Estimates, from a fitted model

Columns: ML-estimated C_12 [GPa]; ML-estimated Debye temperature Θ_D [K]; ML-estimated bulk modulus B [GPa]; ML-estimated volume per atom [Å³]
NbC0.8265N0.0435 = 137, 659, 274, 11.74
NCl3 = 3.88, 160, 6.8, 25.0
SmGa3 [Pm-3m] = 43.2, 271, 70, 20.0
tetragonal Ce0.99La0.01Au0.913K2 [P4/nmm] = 9.6, 112, 11.6, 45.0
GaW3 = 147, 407, 278, 15.29
cubic perovskite SrRbF3 = 20.5, 296, 42.7, 20.1
Ti0.45Cr0.55 = 107, 443, 153, 14.25
CrGaNi = 117, 392, 144, 12.54
LuNi2B2N = 160, 390, 207, 10.32
CeSeF = 60, 296, 86, 20.5
BiCl3O9 = 16.8, 223, 24.8, 15.31
hexagonal PrSeF [P63/mmc] = 71, 310, 89, 20.1
Cu0.98Pd0.02 = 124, 343, 141, 11.84
MoTiV = 137, 375, 175, 15.51
rhombohedral Ni0.1Mg0.9CO3 [R-3c] = 88, 684, 115, 9.32
B8Se = 85, 976, 147, 9.11
RhTeTi = 94, 266, 108, 18.94
Fe0.9Ni0.1 = 128, 421, 146, 11.92
Al0.8Co6.32W0.748Mo0.132 = 165, 459, 209, 11.59
Sr3Nb2GeO9 = 103, 460, 152, 12.73
K2PdBr6 = 13.3, 142, 16.2, 30.1
B3Sb7 [Im-3m] = 41.8, 277, 72, 21.4